triclinic C17H17PaO5 (space group P-1)
functional: ML-r2SCAN+rVV10 shifted to the HSE06 gap
zero-frequency electronic refractive index: 1.8